# Values estimated by a neural network for known or invented materials

| compound | symmetry | method | cV(298 K) [J/g·K] |
|---|---|---|---|
| FePO3 | C2/c, No. 15 | ML-DFT (r2SCAN) | 0.633 |
| GaAuZn2Se4 | Cmm2, No. 35 | ML-r2SCAN+rVV10 | 0.265 |
| Ho3CuSiS7 | P63 | ML-DFT (r2SCAN) | 0.332 |
| AcCuBaSeS2 | C2/m, No. 12 | ML-DFT (r2SCAN) | 0.257 |
| CaPtO3H | Cmc2_1, No. 36 | ML-r2SCAN+U | 0.357 |
| MgP8Te | P-1, No. 2 | ML-r2SCAN+rVV10 | 0.530 |
| Ir3Fe2Na6F26 | P4/mmm, No. 123 | ML-DFT (r2SCAN) | 0.581 |
| Ca3Nd3B5O15 | P6_3mc, No. 186 | ML-DFT (r2SCAN) | 0.507 |
| P2Te2O9 | Cc | ML-DFT (r2SCAN) | 0.477 |
| TlAl31N32 | P-43m | ML-DFT (r2SCAN) | 0.635 |
| Li(H2SeO3)(HSeO3) | Pc | ML-DFT (r2SCAN) | 0.679 |
| NiCaSb | F-43m, No. 216 | ML-DFT (r2SCAN) | 0.327 |
| Cr5BN4 | I4/m, No. 87 | ML-DFT (r2SCAN) | 0.548 |
| Ge2TeS6 | P1, No. 1 | ML-r2SCAN+rVV10 | 0.436 |
| TiMn3Te4 | P-43m, No. 215 | ML-DFT (r2SCAN) | 0.264 |
| B3AsO6 | C2, No. 5 | ML-DFT (r2SCAN) | 0.682 |
| YIrSb | Pnma | ML-DFT (r2SCAN) | 0.180 |
| Hf7Sn2Ge6Ir3 | Fddd, No. 70 | ML-DFT (r2SCAN) | 0.173 |
| VInSi2O6 | C2/c, No. 15 | ML-r2SCAN+U | 0.537 |
| MoYPr2O6 | P2_1/c, No. 14 | ML-r2SCAN+U | 0.366 |
| MgGd2CO6 | P2_1/c, No. 14 | ML-DFT (r2SCAN) | 0.386 |
| BaNa2S2 | P-3m1, No. 164 | ML-r2SCAN+rVV10 | 0.474 |
| ordered Mg0.25Zn0.75S | Pmn2_1, No. 31 | ML-DFT (r2SCAN) | 0.512 |
| BaMo2 | C2/c | ML-DFT (r2SCAN) | 0.220 |